Crystal  Symmetry  System  Theory  Remark  Result
GaSb/Zn0.3125Cd0.6875Se0.9375Te0.0625 heterojunction, strained to AlSb (001)  -  -  ML-HSE06 with spin–orbit coupling  this method failed a lab check  ΔE_v (first layer relative to the second layer) 1.25 eV
73.9Ga2O3–15.7HfO2–10.4SrO glass (mol%)  -  -  ML-r2SCAN+rVV10  a learned potential made the glass  dens. 5.63 g/cm³
crystalline TaTiC2 electrode on a-HfO2  -  -  ML-DFT-r2SCAN  a learned potential made the glass; this method failed a lab check  effective work function 4.07 eV
CuZn14InS16  I-42m  -  ML-DFT-r2SCAN  -  bulk modulus K 78 GPa
MnSc(BO3)F2  P63/m  -  ML-DFT-r2SCAN  -  high-frequency dielectric constant 3.01
28.2Al2O3–43.6MgO–28.2ZrO2 glass (mol%)  -  -  ML-r2SCAN+rVV10  a learned potential made the glass  dens. 3.72 g/cm³
Li2FeF4  I4/m  Li–Fe antisite pair, charge: 0  ML-r2SCAN+U  -  antisite pair formation energy (nearby sites) 0.51 eV
Sc5Si3 on Si(001), with segregated B  -  -  ML-r2SCAN with HSE06 band edges  this method failed a lab check  φ_Bn 0.19 eV
Sb23Au13Ge9S32Te23 glass  -  -  an ML model of a learned potential  -  dens. 4.88 g/cm³
GaAsSb (Sb fraction 0.8125)/GeSn (Sn fraction 0.125) heterojunction, strained to GaSb (001)  -  -  ML-HSE06 with spin–orbit coupling  this method failed a lab check  ΔE_v (first layer relative to the second layer) -0.22 eV
LaMoAlO6  P21/c  -  ML-DFT-r2SCAN  -  estimated band-gap energy 3.15 eV
Tb3Mn2P9Ru6  P4/nmm  -  ML-DFT-r2SCAN  -  plasma energy ħω_p 2.54 eV
TiAlAgP2O9  Fdd2  -  ML-DFT-r2SCAN  -  estimated band-gap energy 2.51 eV
SrMg2Au4  I4/mmm  diffusion of interstitial Sr, path: the easiest  ML-r2SCAN on a learned potential's paths  -  migration energy barrier 0.71 eV
Ge33Te35Se18S14 glass  -  -  ML-DFT-r2SCAN  a learned potential made the glass  static dielectric constant ε_0 15.6
non-crystalline Co67P30Ta3  -  -  ML-DFT-r2SCAN  a learned potential made the glass  dens. 8.14 g/cm³